Rough figures, taken from calculations and perturbed at random

| Formula | Space group | Case | Functional | Remark | Result |
|---|---|---|---|---|---|
| orthorhombic Si2N2O | - | complex of a B atom occupying a Si site and N on the O site | approximate HSE06 | - | thermodynamic 0/-1 level above the valence band 2.34 eV |
| rhombohedral LaAlO3 | R-3c | nearest-neighbour configuration of a single N atom replacing O and F occupying one O site | approximate HSE06 | - | +1/0 thermodynamic level (from VBM) 2.25 eV |
| diamond cubic Si | - | nearest-neighbor pair of a nitrogen interstitial and carbon on the silicon site | approximate HSE06 | - | 0/-1 thermodynamic level (from VBM) 0.83 eV |
| β-Si3N4 | - | N vacancy | approximate HSE06 | - | -2/-3 ionization level above the VBM 5.47 eV |
| fluorite CaF2 | - | Ca monovacancy and La occupying one Ca site side by side | approximate HSE06 | the host may rearrange around La_Ca–v_Ca(+1) | transition level above valence band (+1/0) 1.09 eV |
| monoclinic ZrO2 | - | Ga_Zr substitution next to Si in place of one Zr atom | approximate HSE06 | - | thermodynamic charge transition level (0/-1) from the valence band 0.79 eV |
| rutile GeO2 | - | nearest-neighbor pair of a V_O vacancy and arsenic on the germanium site | approximate HSE06 | - | transition level above valence band (+1/-1) 3.86 eV |
| monoclinic HfO2 | - | Y at a Hf site paired with Y in place of one Hf atom | approximate HSE06 | - | transition level above valence band (-1/-2) 0.85 eV |
| beta-Ga2O3 | C2/m | N on O's site next to Zn on Ga's site | approximate HSE06 | - | +3/+2 charge-state transition energy above the VBM 1.29 eV |
| zinc-blende GaAs | F-43m | complex of a N_As substitution and Sn on the Ga site | approximate HSE06 | - | thermodynamic 0/-1 level above the valence band 1.05 eV |
| alpha-quartz SiO2 | P3221 | C replacing an O atom beside B in place of one Si atom | approximate HSE06 | - | position of the +1/0 level above the VBM 3.56 eV |
| zircon, ZrSiO4 | - | Y atom occupying a Zr site | approximate HSE06 | - | transition level for 0/-1 relative to the VBM 0.85 eV |
| crystalline InGaZnO4, with Ga and Zn ordered in rows | - | 1NN complex of one Li atom in place of a host Zn atom with the H interstitial | approximate HSE06 | - | E(+1/0) − E_VBM 0.33 eV |
| hexagonal La2O3 | P-3m1 | nearest-neighbor pair of Zr at a La site and N in place of one O atom | approximate HSE06 | the host may rearrange around N_O–Zr_La(+6); N_O–Zr_La(+6) may not be converged; the host may rearrange around N_O–Zr_La(+5); N_O–Zr_La(+5) may not be converged | transition level for +6/+5 relative to the VBM 0.94 eV |
| theta-Al2O3 | C2/m | complex of a Ga_Al substitution and a hydrogen interstitial | approximate HSE06 | - | location of ε(+1/-1) above the valence band edge 4.01 eV |
| wurtzite GaN | P63mc | H interstitial paired with the N_i defect at nearest-neighbour distance | approximate HSE06 | - | +1/0 charge-state transition energy above the VBM 1.9 eV |
| 2H-MoS2 | P63/mmc | N_S substitution paired with a missing S atom | approximate HSE06 | N_S–v_S(-2) has its parts in two layers; at or just beyond a band edge in HSE06 | ε(-1/-2) referenced to the valence band edge 1.11 eV |
| ZnTe | F-43m | V_Zn vacancy next to interstitial H | approximate HSE06 | v_Zn–H_i(-3) is lower with its parts further apart | location of ε(-1/-3) above the valence band edge 2.52 eV |
| cubic ZnSe | - | Zn vacancy | approximate HSE06 | the host may rearrange around v_Zn(+1) | (+1/0) level measured from the valence band maximum -0.3 eV |
| MgO | Fm-3m | Ti occupying one Mg site immediately neighbouring the V_Mg defect | approximate HSE06 | - | transition level above valence band (+1/0) 0.43 eV |
| 3C-GaP | - | complex of substitutional Te on the P site and the Ga monovacancy at nearest-neighbour separation | approximate HSE06 | - | transition level above valence band (0/-1) 0.42 eV |
| bulk hexagonal BN | - | V_N defect and the B-on-N substitution side by side | approximate HSE06 | B_N–v_N(-1) has rearranged away from the named sites | transition level above valence band (0/-1) 3.29 eV |
| zinc-blende AlAs | - | 1NN complex of the Al vacancy with the V_As defect | approximate HSE06 | - | transition level above valence band (+1/0) 0.13 eV |
| wurtzite AlN | - | silicon in place of one aluminum atom paired with a silicon atom occupying an aluminum site | approximate HSE06 | at or just beyond a band edge in HSE06 | 0/-2 level, VBM-referenced 5.58 eV |